Values estimated by a neural network (not first-principles results)

ML-r²SCAN+rVV10 run on monoclinic SnCd3Rb2As4 [Cm] finished: predicted VBM–CBM gap = 0.0 eV
ML-r2SCAN meta-GGA run on trigonal NiCoFe2Sb4 [P-3m1] finished: shear modulus G = 58 GPa